Estimates for ideal, clean interfaces

Fm-3m Cu(111) on Pm-3m Ni3Si(100) by ML-estimated r²SCAN+rVV10 → work of separation 4.12 J/m²
face-centered cubic Au (100)/hexagonal Hf (0001) interface by ML-estimated r²SCAN+rVV10 → work of separation 4.4 J/m²
Im-3m Mo(110) on Fm-3m NaI(100) by ML-estimated r²SCAN+rVV10 (remark: this method failed a lab check: work of separation) → work of separation 0.65 J/m²
TaN (112̄0) (ε-TaN structure)–Al₃Sc (111) interface by ML-estimated r²SCAN+rVV10 (remark: this method has passed no lab check, and failed one on pairs that react) → work of separation 2.18 J/m²
bct In (001)/rhombohedral CdCl₂ (0001) interface by ML-estimated r²SCAN+rVV10 (remark: this method failed a lab check: work of separation) → work of separation 0.22 J/m²
Cmcm ZrSi(001) on P2/c GdTaO4(010) by ML-estimated r²SCAN+rVV10 (remark: this method failed a lab check: work of separation) → work of separation 1.46 J/m²
chalcopyrite AgGaTe₂ (101)/tetragonal PdS (100) interface by ML-estimated r²SCAN+rVV10 → work of separation 0.71 J/m²
cubic YSb (100)/trigonal NiTe₂ (0001) interface by ML-estimated r²SCAN+rVV10 → work of separation 0.61 J/m²
Pm-3m ScPt3(111) on P63mc BeO(0001)A by ML-estimated r²SCAN+rVV10 (remark: this method failed a lab check: work of separation) → work of separation 2.41 J/m²
face-centered cubic Pd (100)/cubic ZnS (110) interface by ML-estimated r²SCAN+rVV10 (remark: this method failed a lab check: work of separation) → work of separation 1.76 J/m²
bcc Cr (110)/ferroelectric orthorhombic HfO₂ (100) interface by ML-estimated r²SCAN+rVV10 (remark: this method failed a lab check: work of separation) → work of separation 2.08 J/m²
cubic CdF₂ (110)/rhombohedral Ga₂O₃ (011̄2) interface by ML-estimated r²SCAN+rVV10 → work of separation 1.31 J/m²
P-4m2 Si3Ge(110) [diamond structure (100)] on I41/a SrZnF4(001) by ML-estimated r²SCAN+rVV10 → work of separation 0.83 J/m²
cubic ThN (111)/cubic LaRh₂ (111) interface by ML-estimated r²SCAN+rVV10 → work of separation 2.49 J/m²
I4/mcm Ni2B(101) on P3121 GeO2(10-11) by ML-estimated r²SCAN+rVV10 (remark: this method failed a lab check: work of separation) → work of separation 2.07 J/m²
rock-salt NbN (100)/tetragonal InBi (001) interface by ML-estimated r²SCAN+rVV10 → work of separation 0.9 J/m²
Pnnm CrB4(101) on P4/mmm NbIr(100) by ML-estimated r²SCAN+rVV10 → work of separation 4.14 J/m²
trigonal Ta₂C (0001)/hexagonal Co (101̄1) interface by ML-estimated r²SCAN+rVV10 → work of separation 5.2 J/m²
FeSi-type PdGa (100)/layered LiNbO₂ (0001) interface by ML-estimated r²SCAN+rVV10 (remark: this method failed a lab check: work of separation) → work of separation 1.11 J/m²
tetragonal CdSnAs₂ (100)/cubic CoCr₂O₄ (100) interface by ML-estimated r²SCAN+rVV10 → work of separation 1.43 J/m²
La₂SiO₅ (1̄01) (X1 oxyorthosilicate type)–Pt (111) interface by ML-estimated r²SCAN+rVV10 (remark: this method failed a lab check: a work of adhesion's change between two substrates) → work of separation 1.17 J/m²
Pnma FeB(001) on Pnma Ru2Si(010) by ML-estimated r²SCAN+rVV10 → work of separation 3.88 J/m²
P63/mmc Ti2InN(0001) on I4/mmm TiH2(101) by ML-estimated r²SCAN+rVV10 → work of separation 3.95 J/m²
WO₂ (111) (tugarinovite type)–Zn (0001) interface by ML-estimated r²SCAN+rVV10 (remark: this method has passed no lab check, and failed one on pairs that react) → work of separation 0.88 J/m²
Pm-3m FeNi3(100) on P4/mmm NbRu(101) by ML-estimated r²SCAN+rVV10 → work of separation 4.99 J/m²
hexagonal Zr₅Si₃ (101̄0)/tetragonal ZnSiAs₂ (110) interface by ML-estimated r²SCAN+rVV10 (remark: this method failed a lab check: work of separation) → work of separation 2.71 J/m²
P63/mmc Ti3Al(0001) on P63/mmc La(0001) by ML-estimated r²SCAN+rVV10 → work of separation 2.65 J/m²
cubic Laves phase MgCu₂ (111)/tetragonal Ta₂Ni (110) interface by ML-estimated r²SCAN+rVV10 → work of separation 4.42 J/m²
CrB-type NiB (111)/hexagonal ZrNi₃ (101̄0) interface by ML-estimated r²SCAN+rVV10 → work of separation 4.24 J/m²
TiSi₂ (001) [Cmcm]/tetragonal Sr₂TiO₄ (110) interface by ML-estimated r²SCAN+rVV10 (remark: this method failed a lab check: work of separation) → work of separation 1.34 J/m²
Fm-3m Cu(111) on F-43m BeSe(111)A by ML-estimated r²SCAN+rVV10 (remark: this method failed a lab check: work of separation) → work of separation 1.18 J/m²
I4/mmm In(110) on P42/mnm GeO2(100) by ML-estimated r²SCAN+rVV10 (remark: this method failed a lab check: work of separation) → work of separation 0.45 J/m²